ordered In<sub>2</sub>AgTe<sub>1.5</sub>Se<sub>0.5</sub>As [I4/m] was studied in ML-HSE06 with spin-orbit coupling where it matters, averaged at 300 K, over all directions, where its ⟨m<sub>h</sub>*⟩ (HSE06) equals 0.43 m₀. amorphous Ta52Ba48 oxide was studied in ML-r2SCAN with HSE06's shift (remark: a learned potential made the glass; this method failed a lab check), where its estimated optical gap E<sub>opt</sub> from Tauc extrapolation equals 5.26 eV. VCrInGaF<sub>14</sub> [P-1] was studied in ML-r2SCAN+U, where its electron effective mass m* equals 14.4 m₀. Within ML-r2SCAN+rVV10, K<sub>2</sub>PuHfTe<sub>4</sub> [P2/m] is found to have a bulk modulus K of 34.2 GPa. Within ML-r2SCAN, amorphous Si49La38Ta13 oxide (remark: a learned potential made the glass) is found to have a per-atom formation energy of -3.26 eV/atom. B<sub>Te</sub> in AgBTe<sub>2</sub> [I-42d] was studied in ML-r2SCAN+rVV10 with HSE06 band edges (remark: further charges may be stable), where its (0/−1) defect level above the top of the valence band equals 0.20 eV. N<sub>S</sub> in LaAsS<sub>4</sub> [I4<sub>1</sub>/amd] was studied in ML-HSE06 (remark: further charges may be stable), where its (0/−1) defect level above the top of the valence band equals 1.09 eV. melt-quenched amorphous Co<sub>0.74</sub>Pb<sub>0.16</sub>P<sub>0.1</sub> was studied in ML-r2SCAN (remark: a learned potential made the glass), where its energy of formation ΔE<sub>f</sub> equals 0.11 eV/atom. Within ML-r2SCAN+rVV10, amorphous N65B31Sc4 oxide (remark: a learned potential made the glass) is found to have an energy of formation ΔE<sub>f</sub> of -1.56 eV/atom. Within ML-r2SCAN+rVV10 with HSE06 band edges, the monolayer palladium diselenide/titanium ditelluride interface (remark: this method failed a lab check) is found to have a Schottky barrier Φ<sub>n</sub> of 1.28 eV. Within ML-HSE06+D3, Cu2MnIn2S5 [C222] is found to have an E<sub>f</sub> of -0.70 eV/atom. Within ML-r2SCAN, TiNb<sub>3</sub>O<sub>8</sub> [P-4m2] is found to have a bulk modulus K of 209 GPa. Within ML-r2SCAN+U+rVV10 and HSE06, FrFe2Cl7 [P2/c] is found to have an optical permittivity ε<sub>opt</sub> of 3.07. Within ML-PBEsol, the (10-10) surface of Ti5FeV3 [P63/mcm] is found to have a surface energy per unit area of 2.18 J/m^2. The (212) surface plane of FeCoH [P4/mmm] was studied in ML-r2SCAN, where its workfunction equals 4.42 eV. Within ML-r2SCAN, Hf2Co7Sn6Ir4Rh2 [Pca21] is found to have a bare plasma frequency ω<sub>pl</sub> of 2.27 eV.